## Cl solute in Al at 450 K
ML-r2SCAN results
free energy of segregation to grain boundaries: -1.4 eV

## Sn(TeO₃)₂ (space group P2₁/c), (100) slab
ML-r2SCAN results
adsorption energy of O by r2SCAN: 3.1 eV